{"formula": "NaRhP2O7", "sg": "P2_1", "xc": "ML-DFT-r2SCAN", "mean electron effective mass [electron masses]": 2.00}
{"formula": "K3Cd2I7", "sg": "I4/mmm", "xc": "ML-r2SCAN+rVV10", "mean electron effective mass [electron masses]": 0.34}
{"formula": "K2PbSc2O6", "sg": "C2/m", "xc": "ML-DFT-r2SCAN", "mean electron effective mass [electron masses]": 0.79}
{"formula": "AgGeF3", "sg": "P2_1/m", "xc": "ML-r2SCAN+rVV10", "mean electron effective mass [electron masses]": 0.87}
{"formula": "Mn3Zn(OH)6Br2", "sg": "C222", "xc": "ML-DFT-r2SCAN", "mean electron effective mass [electron masses]": 0.42}
{"formula": "K2AgCl3", "sg": "Pnma", "xc": "ML-r2SCAN+rVV10", "mean electron effective mass [electron masses]": 0.48}
{"formula": "PdVF6", "sg": "I4/mmm", "xc": "ML-DFT-r2SCAN", "mean electron effective mass [electron masses]": 2.42}
{"formula": "CaICl", "sg": "P2_1/m", "xc": "ML-r2SCAN+rVV10", "mean electron effective mass [electron masses]": 0.89}
{"formula": "K2Y2TeO6", "sg": "C2/m", "xc": "ML-r2SCAN+rVV10", "mean electron effective mass [electron masses]": 1.60}
{"formula": "Cd2B4MoPbO12", "sg": "C2/c", "xc": "ML-DFT-r2SCAN", "mean electron effective mass [electron masses]": 8.4}
{"formula": "MgGaInSe4", "sg": "Cm", "xc": "ML-r2SCAN+rVV10", "mean electron effective mass [electron masses]": 0.188}
{"formula": "Fr5AuH4", "sg": "Immm", "xc": "ML-r2SCAN+rVV10", "mean electron effective mass [electron masses]": 0.48}
{"formula": "Sr6SbP3", "sg": "Ibca", "xc": "ML-r2SCAN+rVV10", "mean electron effective mass [electron masses]": 0.31}
{"formula": "C18H20Cl2N4O6", "sg": "P-1", "xc": "ML-r2SCAN+rVV10", "mean electron effective mass [electron masses]": 6.8}
{"formula": "K2SrMgBr6", "sg": "P2_1/c", "xc": "ML-r2SCAN+rVV10", "mean electron effective mass [electron masses]": 0.36}
{"formula": "C12F14O4Se", "sg": "P2_1", "xc": "ML-r2SCAN+rVV10", "mean electron effective mass [electron masses]": 6.2}
{"formula": "LiZnF3", "sg": "Pnma", "xc": "ML-r2SCAN+rVV10", "mean electron effective mass [electron masses]": 0.56}
{"formula": "C20H36N6NiS2", "sg": "P-1", "xc": "ML-r2SCAN+rVV10", "mean electron effective mass [electron masses]": 18.3}
{"formula": "Si13H19NO3", "sg": "P2_1", "xc": "ML-r2SCAN+rVV10", "mean electron effective mass [electron masses]": 3.0}
{"formula": "C10H10Br2N2O4", "sg": "P2_1/c", "xc": "ML-r2SCAN+rVV10", "mean electron effective mass [electron masses]": 5.0}
{"formula": "K10In2Ga2Te3Se8", "sg": "P2_1", "xc": "ML-r2SCAN+rVV10", "mean electron effective mass [electron masses]": 0.37}
{"formula": "SrBi2", "sg": "P4_32_12", "xc": "ML-r2SCAN+rVV10", "mean electron effective mass [electron masses]": 0.33}
{"formula": "C13H17IN2O", "sg": "P-1", "xc": "ML-r2SCAN+rVV10", "mean electron effective mass [electron masses]": 6.5}
{"formula": "MnGeS3", "sg": "R-3", "xc": "ML-r2SCAN+rVV10", "mean electron effective mass [electron masses]": 0.87}
{"formula": "LaHS", "sg": "P63/mmc", "xc": "ML-DFT-r2SCAN", "mean electron effective mass [electron masses]": 0.47}
{"formula": "Rb3Sc5Be3Se11S", "sg": "P-1", "xc": "ML-r2SCAN+rVV10", "mean electron effective mass [electron masses]": 1.08}
{"formula": "TeSiO", "sg": "P2_13", "xc": "ML-DFT-r2SCAN", "mean electron effective mass [electron masses]": 0.82}
{"formula": "Na2Be[B6O7(OH)6]2·4H2O", "sg": "P-1", "xc": "ML-DFT-r2SCAN", "mean electron effective mass [electron masses]": 0.61}
{"formula": "RbNaTl2I4", "sg": "P2/m", "xc": "ML-r2SCAN+rVV10", "mean electron effective mass [electron masses]": 0.43}
{"formula": "Ac2GeI2", "sg": "R-3m", "xc": "ML-r2SCAN+rVV10", "mean electron effective mass [electron masses]": 0.42}
{"formula": "Ba3Sr2Zn5Se5O5", "sg": "P6_3mc", "xc": "ML-r2SCAN+rVV10", "mean electron effective mass [electron masses]": 0.265}
{"formula": "Cs2TiP2", "sg": "Ibam", "xc": "ML-DFT-r2SCAN", "mean electron effective mass [electron masses]": 1.38}